According to ML-r²SCAN+rVV10 with HSE06 band edges, the point defect Se_{Te} in InGeTe₃ (space group P3̄1m) (in the growth that favours it most) (remark: further charges may be stable) has a formation energy (EF = Eg/2) of 0.06 eV.
At the ML-r²SCAN+rVV10 with HSE06 band edges level, S vacancy in CaB2S4 (space group Pbcn) (remark: further charges may be stable) shows an ε(1−/0) − Ev of 3.16 eV.
According to ML-r²SCAN+rVV10 with HSE06 band edges, the VTe₂–single-layer WSi₂N₄ interface (remark: this method failed a lab check) has an electron barrier height of 1.78 eV.
At the ML-r²SCAN with HSE06's shift level, amorphous hafnium tungsten lanthanum oxide (Hf₀.₄₉W₀.₃₁La₀.₂O₂.₂₁) (remark: a learned potential made the glass; this method failed a lab check) shows a predicted Tauc gap of 4.29 eV.
At the ML-DFT (r2SCAN) level, W3Os on amorphous HfO2 with 7 O/nm² between them (remark: a learned potential made the glass; this method failed a lab check) shows an effective work function of 4.56 eV.
According to ML-DFT (r2SCAN), ordered Sr₀.₅Ca₀.₅Au₃(201) (space group Pm3̄) has a WF of 3.59 eV.
According to ML-PBEsol with spin–orbit coupling, PdSb2 (space group Pa-3) has an intrinsic resistivity at 300 K of 33.6 μΩ cm.
According to ML-r²SCAN+rVV10, Ru(0001) on LaAlO3(10−10) (rhombohedral perovskite structure) (remark: this method failed a lab check) has a work of separation of 1.23 J m-2.
According to ML-r²SCAN+rVV10, Ca2RuN2 (space group I4/mmm) has a rigidity modulus of 54 GPa.
At the ML-DFT (r2SCAN) level, a neutral C vacancy in Y4C2Se (space group R-3m) (C-rich) shows a formation energy of 1.80 eV.
According to ML-hybrid DFT (HSE06), the point defect V_{O} in Se₂₀H₁₄O₂ (space group P1̄) (remark: further charges may be stable) has an ε(0/1+) − Ev of 0.30 eV.
At the ML-r²SCAN+rVV10 level, amorphous W80Al20 oxide (remark: a learned potential made the glass) shows a density of 5.05 g/cm³.